ML estimates for materials that may not exist (not simulated directly):

- Y2Pt3Si (space group P63/mmc): ML-DFT (r2SCAN) longitudinal acoustic velocity 4.5 km s⁻¹
- La2GeTe2S2 (space group P2_1/m, monoclinic): ML-r2SCAN+rVV10 longitudinal acoustic velocity 4.0 km s⁻¹
- SrCuAuGa2 (space group Fmm2, orthorhombic): ML-DFT (r2SCAN) longitudinal acoustic velocity 3.6 km s⁻¹
- Er3Au7Sn3 (space group P6_3/m, hexagonal): ML-DFT (r2SCAN) longitudinal acoustic velocity 3.2 km s⁻¹
- Ho12Ru3La2 (space group I4/mmm): ML-DFT (r2SCAN) longitudinal acoustic velocity 3.0 km s⁻¹
- La3OBi5 (space group P6_3/mcm, hexagonal): ML-r2SCAN+rVV10 longitudinal acoustic velocity 3.0 km s⁻¹
- N3SbAu2 (space group P4/mmm, tetragonal): ML-DFT (r2SCAN) longitudinal acoustic velocity 4.0 km s⁻¹
- SnAsF5 (space group Pbcm): ML-DFT (r2SCAN) longitudinal acoustic velocity 2.9 km s⁻¹